Calculated results with some random noise added

Calculations on silver interstitial migration in monoclinic hafnia (2+ charge state, unpaired electrons: 1) with approximate DFT-r2SCAN yield an E_mig within the (1 0 0) plane of 2.33 eV.
Calculations on the (Fe_Ga–Be_i) defect complex in gallium(III) nitride with approximate DFT-HSE06 yield an association energy for E_F at midgap (positive if bound) of 0.95 eV.
With approximate DFT-HSE06, we obtain for the (S_O–Vac_Si) defect complex in low quartz (silicon dioxide) an association energy for neutral pair from neutral constituents (positive if bound) of 6.74 eV.
With approximate DFT-HSE06, we obtain for the (Ge_Si–Ti_Si) defect complex in 4H-silicon carbide (P63mc) an association energy for Ge_Si (q = 0) + Ti_Si (q = -1) -> (Ge_Si–Ti_Si) (q = -1) (positive if bound) of -0.29 eV.
Calculations on the (C_As–Vac_Ga) defect complex in gallium(III) arsenide with approximate DFT-HSE06 (remark: C_As–v_Ga can rearrange into a lower defect) yield a charge-state transition level (2-/-) referenced to the VBM of 0.73 eV.
Calculations on the (Ca_Al–O_N) defect complex in aluminum nitride with approximate DFT-HSE06 yield a charge-state transition level (0/+) referenced to the VBM of 1.17 eV.
With approximate DFT-HSE06, we obtain for Mg on Si's site next to Ti on Si's site in β-Si3N4 (P63/m) an association energy for neutral pair from neutral constituents (positive if bound) of 0.74 eV.
Calculations on S migration by the vacancy mechanism in SnO (P4/nmm) (tetragonal, on O's site, paired with a vacancy of O, charge +2) with approximate DFT-r2SCAN yield an E_mig within the (0 0 1) plane of 0.56 eV.
With approximate DFT-r2SCAN, we obtain for germanium interstitial migration in β-gallium(III) oxide (2+ charge state) a barrier to migration in the [0 1 0] direction of 0.2 eV.
Calculations on the (S_P–H_i) defect complex in gallium(III) phosphide with approximate DFT-HSE06 yield a charge-state transition level (0/2+) referenced to the VBM of 0.45 eV.
Calculations on the (C_As–H_i) defect complex in cubic boron arsenide with approximate DFT-HSE06 yield a charge-state transition level (-/0) referenced to the VBM of 1.08 eV.
With approximate DFT-HSE06, we obtain for Al on Si's site next to a vacancy of Si in diamond cubic Si (Fd-3m) an association energy for Al_Si (q = -1) + Vac_Si (q = +2) -> (Al_Si–Vac_Si) (q = +1) (positive if bound) of 2.17 eV.
With approximate DFT-HSE06, we obtain for the (Zn_Ga–H_i) defect complex in gallium antimonide an association energy for E_F at the VBM (positive if bound) of 0.3 eV.
With approximate DFT-HSE06, we obtain for Y on Ti's site in anatase TiO2 (I41/amd) (remark: the host may rearrange around Y_Ti(+1)) a charge-state transition level (0/+) under the CBM of 3.09 eV.
With approximate DFT-HSE06, we obtain for the (B_C–B_C) defect complex in carbon (Fd-3m) a charge-state transition level (-/0) referenced to the VBM of 1.31 eV.
Calculations on the (N_O–Zr_In) defect complex in bixbyite indium(III) oxide with approximate DFT-HSE06 yield an association energy for E_F at midgap (positive if bound) of -0.42 eV.